# Properties predicted by machine learning for materials that may not exist (not first-principles results)

Sc3B4 (scandium boride) (Immm, orthorhombic), V(B) migration, path: the easiest / ML-r2SCAN on a learned potential's paths / migration energy barrier: 1.92 eV
Li2S(111)/BaBiO3(010) heterointerface, coincidence cell 3 / ML-r2SCAN+rVV10 with HSE06 band edges / valence band offset ΔEv (positive if lower in BaBiO3): -0.55 eV